A fitted model's guesses for possibly hypothetical materials

Calculations on a strontium plumbate(121) slab (space group Pnma) with ML-r2SCAN+rVV10 yield a surface energy of 1.21 J m⁻².
Calculations on a Li2Ti5Te3O20(010) slab (space group Pnc2) with ML-r²SCAN yield a surface energy of 0.99 J m⁻².